Surrogate-model predictions

crystal & case & method & binding energy E$_{b}$ for neutral pair from neutral constituents (energy released on pairing) [eV] \\
\hline
beta-silicon nitride & As$_{\mathrm{N}}$-Zr$_{\mathrm{Si}}$ pair & ML-DFT-HSE06 & -0.04 \\